Estimates for ideal, clean interfaces

## orthorhombic BeSiN2(100) on top of orthorhombic CaCl2(110)
ML-predicted r²SCAN+rVV10 results
work of separation: 1.2 J/m2